Neural-network predictions for real and hypothetical materials.

At the ML-DFT (r2SCAN) level, a Pd₃Mo electrode on SiO₂ (remark: a learned potential made the glass) shows a W_sep (unrelaxed) of 0.38 J m⁻².
At the ML-DFT (r2SCAN) level, Mg2ScAl9CoCu [C2] shows a bulk modulus B_0 of 90 GPa.
According to ML-hybrid DFT (HSE06), K3ZrI8 [R-3m] has a predicted band-gap energy of 0.04 eV.
According to ML-hybrid DFT (HSE06), tetragonal Sr₂Li₃AlO₆ [P4₂/nmc, No. 137] has an electronic part of the relative permittivity (ε_el) of 2.99.
According to ML-DFT (r2SCAN), monoclinic Y₆BeSe₅ [C2/m, No. 12] has a shear modulus of 47.4 GPa.
According to ML-DFT (r2SCAN), Be15GaSi16As32 [I-4] has a bulk modulus B_0 of 83 GPa.
At the ML-r²SCAN with HSE06 band edges level, the interface between Nb₅Si₃ and AlN(10-10) (remark: this method failed a lab check) shows an electron barrier height of 2.53 eV.
At the ML-r²SCAN+rVV10 level, non-crystalline Ge₀.₃₈Sb₀.₁₅S₀.₄₇ (remark: a learned potential made the glass) shows a modulus of elasticity of 31.8 GPa.
According to ML-r²SCAN+rVV10, Te6RhBi2 [P-62m] has a predicted band-gap energy of 0.00 eV.
At the ML-hybrid DFT (HSE06) level, the F self-interstitial in cubic AlF₃ [Pm-3m, No. 221] (remark: further charges may be stable) shows a (-/0) thermodynamic transition level above the valence band edge of 3.55 eV.
At the ML-r²SCAN+rVV10 with HSE06 band edges level, the GeS(100)/Sr₂In₂O₅(100) heterojunction, coincidence cell 2 shows a band offset VBM(GeS) − VBM(Sr₂In₂O₅) of 0.83 eV.
At the ML-r²SCAN+rVV10 level, the (001) surface of RbGaP2 [P21] shows an E_surf of 0.38 J m⁻².
According to ML-DFT (r2SCAN), the (10-10) surface of SrGaGe [P3m1] has an E_surf of 0.83 J m⁻².
According to ML-r²SCAN+rVV10, the (001) face of orthorhombic Na₃Cd₁₂Ga₄ [Immm, No. 71] has a work function of 3.51 eV.
According to ML-DFT (r2SCAN), the (10-11) face of hexagonal CaGeSeO₆ [P-6c2, No. 188] has an ionisation energy of 7.05 eV.
At the ML-r²SCAN with HSE06 band edges level, interstitial Li in Mg3P2 [Ia-3] (in the growth that favours it most) (remark: further charges may be stable) shows a formation energy (E_F = E_g/2) of -0.57 eV.
According to ML-r²SCAN+rVV10, C6H2Cl4 [P21/c] has an effective hole mass of 4.9 m0.
According to ML-r²SCAN+U, with HSE06's ε∞, monoclinic BaNa₃Fe₄P₃Pt₂O₁₉ [P2₁, No. 4] has a static dielectric constant κ of 10.7.
According to ML-r²SCAN+rVV10, hexagonal RbZnBi [P6₃/mmc, No. 194] has a shear modulus of 17.4 GPa.
At the ML-DFT (r2SCAN) level, Pt with Li in solid solution (400 K) shows a free energy of solute segregation to grain boundaries of -0.02 eV.
At the ML-r²SCAN+rVV10 level, monoclinic Al₂Np₂O₅ [P2₁/c, No. 14] shows a predicted band-gap energy of 0.04 eV.
At the ML-r²SCAN+rVV10 with HSE06 band edges level, the RuSi(100)/InGaAs₂(100) [zincblende (110)] heterojunction shows a band offset VBM(RuSi) − VBM(InGaAs₂) of 0.24 eV.
At the ML-DFT (r2SCAN) level, the (110) face of cubic AgNi [Pm-3m, No. 221] shows an E_surf of 1.28 J m⁻².
At the ML-r²SCAN and HSE06 level, NaTiF6 [P-1] shows an electronic part of the relative permittivity (ε_el) of 2.17.
At the ML-r²SCAN with HSE06 band edges level, Cr substituting for Nb in monoclinic Nb₂O₅ [C2/m, No. 12] (remark: further charges may be stable) shows a (-/0) thermodynamic transition level above the valence band edge of 2.32 eV.
At the ML-DFT (r2SCAN) level, the interface between Sm and InAs(110) shows an areal energy density of the interface of -3.48 J m⁻².
According to ML-r²SCAN+rVV10, non-crystalline Ca₀.₅₈Zr₀.₃₄Hf₀.₀₈O₁.₄₂ (remark: a learned potential made the glass) has a formation energy of -3.42 eV atom⁻¹.
At the ML-HSE06 + SOC level, GaAs0.3125Sb0.6875/Al0.875Ga0.125As on InP(001) (remark: this method failed a lab check) shows a band offset CBM(Al₀.₈₇₅Ga₀.₁₂₅As) − CBM(GaAs₀.₃₁₂₅Sb₀.₆₈₇₅) of 0.03 eV.
At the ML-r²SCAN+rVV10 level, amorphous Pb55Al32P13 oxide (remark: a learned potential made the glass) shows a modulus of elasticity of 42.1 GPa.
According to ML-DFT (r2SCAN), Ga3Mg5 [Pmm2] has an E_f of -0.10 eV atom⁻¹.
According to ML-DFT (r2SCAN), monoclinic NaAlO₂ [Cm, No. 8] (remark: without LO-TO splitting) has an ω_max(Γ) of 864 cm^-1.
At the ML-r²SCAN+rVV10 level, a Co(0001)/CaF₂(110) stack (remark: this method failed a lab check) shows an interfacial cleavage energy of 0.55 J m⁻².